ML estimates for real and hypothetical materials:

ML-r2SCAN, quasi-harmonic to first order gives InGaTeO$_{6}$ (No. 163) a r2SCAN-calculated average linear thermal expansivity at T = 300 K of 5.7 ppm/°C.
ML-r2SCAN, quasi-harmonic to first order predicts that Ho2ScCo2Si2Ni2 (Pnc2) has a r2SCAN-calculated average linear thermal expansivity at T = 300 K of 10.5 ppm/°C.
ML-r2SCAN, quasi-harmonic to first order predicts that Rh5Au6 (Immm) has a r2SCAN-calculated average linear thermal expansivity at T = 300 K of 12.4 ppm/°C.
ML-r2SCAN meta-GGA predicts that SrPdTi intermetallic (No. 189) has a direction-averaged coefficient of linear thermal expansion (CLTE) at 300 K of 14.2 ppm/°C.
ML-r2SCAN meta-GGA predicts that silver rhodium sulfide (Ag$_{4}$RhS$_{4}$) (No. 121) has a direction-averaged coefficient of linear thermal expansion (CLTE) at 300 K of 11.3 ppm/°C.
ML-r2SCAN, quasi-harmonic to first order gives ScRhB$_{2}$O$_{6}$ (No. 15) a r2SCAN-calculated average linear thermal expansivity at T = 300 K of 4.6 ppm/°C.
ML-r2SCAN+rVV10, quasi-harmonic to first order gives Ag$_{2}$GeSeS$_{2}$ (No. 146) a r2SCAN-calculated average linear thermal expansivity at T = 300 K of 7.6 ppm/°C.
ML-r2SCAN meta-GGA gives HfMg$_{3}$Ge$_{2}$O$_{9}$ (No. 118) a direction-averaged coefficient of linear thermal expansion (CLTE) at 300 K of 5.2 ppm/°C.
ML-r2SCAN meta-GGA predicts that La$_{3}$Al$_{2}$SbO$_{10}$ (No. 12) has a direction-averaged coefficient of linear thermal expansion (CLTE) at 300 K of 7.4 ppm/°C.
ML-r2SCAN, quasi-harmonic to first order gives thallium erbium telluride (TlErTe$_{2}$) (No. 166) a r2SCAN-calculated average linear thermal expansivity at T = 300 K of 17.0 ppm/°C.
ML-r2SCAN+rVV10, quasi-harmonic to first order predicts that sodium aluminum selenide (NaAlSe$_{2}$) (No. 122) has a r2SCAN-calculated average linear thermal expansivity at T = 300 K of 12.9 ppm/°C.
ML-r2SCAN meta-GGA gives Ga$_{4}$SbP$_{3}$ (No. 215) a direction-averaged coefficient of linear thermal expansion (CLTE) at 300 K of 6.0 ppm/°C.